Learned estimates of DFT results (not calculations):

[ML-r2SCAN+rVV10] ZrCoTe2As (space group Immm, No. 71): E_form (SOC) = -0.60 eV per atom